Estimated by a model fitted to DFT

surrogate HSE06 gives the Se–Cl complex (Se$_{O}$–Cl$_{i}$) in α-Al$_{2}$O$_{3}$ (space group R$\bar{3}$c) (remark: shallow levels aren't counted) a transition level above valence band (0/-1) of 4.56 eV.